Estimates for ideal, clean interfaces

Pnnm Ti2Se(010) on Fm-3m Na2S(111) / ML-predicted r2SCAN+rVV10 (remark: this method failed a lab check: work of separation) / work of separation 0.77 J m⁻²
Fd-3m Si(100) on Fm-3m CeO2(111) / ML-predicted r2SCAN+rVV10 / work of separation 1.87 J m⁻²